Estimates, from a fitted model

ML-estimated c-axis length [nm]:
SO2F2 [R-3m] is 1.221
GdV2SbO8 [I41/amd] is 0.829
LaPr3(RhP)8 [I4/mmm] is 1.113
EuC2Br2O2 [R3c] is 1.081
RbSmTe2 [R-3m] is 2.714
LaCuWO [P4/nmm] is 0.925
BaSi4VO10 [P4/ncc] is 1.264
Ge2LaNa3O7 [P6_3/mcm] is 1.026
Eu2Si3S3 [P4_2/nnm] is 0.870
TlNdTe4 [P4/nbm] is 0.882
Ba2FeCuSO3 [P4/nmm] is 1.550
RuMnS [P6_3/mmc] is 0.4984
Ca2Al2SiH2O8 [I-4] is 0.917
Na2Cr0.95Bi0.05O4 [P6_3/mmc] is 0.864
BiSc2Sn5 [I-4] is 0.750
ErSi2Pt2 [I4/mmm] is 0.990